ML-r²SCAN with HSE06 band edges gives ZrRu on AlP(110) (remark: this method failed a lab check) an n-type Schottky barrier of 0.53 eV. ML-r²SCAN with HSE06 band edges predicts that 4H-SiC(000-1) with a Pt₂Ge overlayer (remark: this method failed a lab check) has an n-type Schottky barrier of 1.03 eV. ML-r²SCAN with HSE06 band edges predicts that silicon(111) with a Sc₅Si₃ overlayer, with S segregation (remark: this method failed a lab check) has an n-type Schottky barrier of 0.26 eV. ML-r²SCAN with HSE06 band edges predicts that CrB2 on GaN(10-10) (remark: this method failed a lab check) has an n-type Schottky barrier of 0.88 eV. ML-r²SCAN with HSE06 band edges predicts that α-Ga₂O₃(0001) with an yttrium monoselenide overlayer (remark: this method failed a lab check) has an n-type Schottky barrier of 0.27 eV. ML-r²SCAN with HSE06 band edges gives SiGe(110) with an YNi overlayer (remark: this method failed a lab check) an n-type Schottky barrier of 0.60 eV. ML-r²SCAN with HSE06 band edges predicts that silicon(111) with a PtZn overlayer (remark: this method failed a lab check) has an n-type Schottky barrier of 0.69 eV. ML-r²SCAN with HSE06 band edges predicts that silicon(110) with a Sc₃CoC₄ overlayer, with Ca segregation (remark: this method failed a lab check) has an n-type Schottky barrier of 0.37 eV. ML-r²SCAN with HSE06 band edges gives InGaP₂(001) with a CaAg overlayer (remark: this method failed a lab check) an n-type Schottky barrier of 0.44 eV. ML-r²SCAN with HSE06 band edges gives c-BN(110) with a Nb₂AlC overlayer (remark: this method failed a lab check) an n-type Schottky barrier of 3.06 eV. ML-r²SCAN with HSE06 band edges gives β-Ga₂O₃(001) with a MoIr₃ overlayer (remark: this method failed a lab check) an n-type Schottky barrier of 0.85 eV. ML-r²SCAN with HSE06 band edges gives 4H-SiC(0001) with a Pt₃Si overlayer (remark: this method failed a lab check) an n-type Schottky barrier of 1.88 eV. ML-r²SCAN with HSE06 band edges gives zinc oxide (10-10) with a CoGa overlayer (remark: this method failed a lab check) an n-type Schottky barrier of -0.06 eV. ML-r²SCAN with HSE06 band edges predicts that AlGaN₂(0001) with a ScPt overlayer (remark: this method failed a lab check) has an n-type Schottky barrier of 1.67 eV. ML-r²SCAN with HSE06 band edges predicts that zinc oxide (10-10) with an Au₃Zn overlayer (remark: this method failed a lab check) has an n-type Schottky barrier of 0.11 eV. ML-r²SCAN with HSE06 band edges gives germanium(110) with a titanium carbide overlayer (remark: this method failed a lab check) an n-type Schottky barrier of 0.46 eV.